## Tl2Sr(GeO4)2 in R-3m
ML-HSE06 results
reflectivity below the band gap: 0.103